Estimated by a model fitted to DFT

compound; symmetry; case; functional; remark; result
hexagonal La2O3; -; S–vacancy complex (S(O)–Vac(O)); ML-HSE06; shallow levels aren't counted; (4+/2+) charge transition level below the CBM 3.54 eV
4H-SiC; P63mc; Sn–Li complex (Sn(Si)–Li(i)); ML-predicted HSE06; -; pair binding energy for (Sn(Si)–Li(i))^{+} from Sn(Si)^{0} + Li(i)^{+} (energy released on pairing) 0.17 eV